At the ML-r²SCAN level, Al4CaCu2Pd8Ti3 (No. 2) shows a reflectance (550 nm) of 53 %.
According to ML-r2SCAN+U, BaMgO8V2 (No. 2) has a predicted least direct gap of 3.0 eV.
According to ML-r2SCAN+U and HSE06, In2O9W2Zn (No. 1) has a refractive index of 2.3.
At the ML-r²SCAN level, Co4PdSc5 (No. 123) shows a lowest plasma frequency of 3.3 eV.
According to ML-r2SCAN+U+rVV10 shifted to the HSE06 gap, Br4Cl6Mg4Np3S2V3 (No. 8) has a birefringence at 589 nm of 0.3.
According to ML-r²SCAN, Ba3AsN (Cmcm) has a density of 5.3 g/cm³.
According to ML-r2SCAN+U shifted to the HSE06 gap, Bi3CdFe3O12Ti (No. 146) has a refractive index at 589 nm (across c) of 2.5.
According to ML-r²SCAN, CrNb2Re3 (No. 166) has a hydrostatic bulk modulus of 277 GPa.